Machine-learning estimates, not calculations

silicon, complex of substitutional Fe on the Si site and S occupying one Si site at nearest-neighbour separation
functional: ML-estimated HSE06
binding energy with pair and constituents neutral: 1.09 eV

monoclinic HfO2, B on Hf's site next to K on Hf's site
functional: ML-predicted HSE06
remark: shallow levels aren't counted
(0/-1) level measured from the valence band maximum: 1.15 eV

4H-SiC, nearest-neighbor pair of an extra, interstitial nickel atom and an extra, interstitial hydrogen atom
functional: ML-predicted HSE06
binding energy (attraction positive) for H_i(+1) + Ni_i(+1) → H_i–Ni_i(+2): -0.19 eV

theta-Al2O3, nearest-neighbor pair of Mo on the Al site and a Cu_Al substitution
functional: ML-HSE06
remark: shallow levels aren't counted
transition level below conduction band (+2/+1): 5.38 eV